ML-r2SCAN, quasi-harmonic to first order predicts that Fe12TiO20 (Aem2) has a r²SCAN orientation-averaged coefficient of linear thermal expansion at 300 K of 5.8 10⁻⁶/K.
ML-DFT-HSE06 predicts that Ca2MnSi2O7 (P-421m) has an ε∞ of 2.76.
ML-DFT-r2SCAN gives the (010) facet of Cs2YBiTe (Pbcm) an ionization potential of 2.46 eV.
ML-r2SCAN+U gives the (11-2) facet of Ga2CaMoO6 (C2/c) a γ_surf of 1.11 J/m^2.